Machine-learning estimates, not calculations

interface between rhenium(0001) and calcium carbonate (101̄4) by ML-predicted r2SCAN+rVV10 (remark: this method failed a lab check: a work of adhesion's change between two substrates) -> separation work 0.97 J/m^2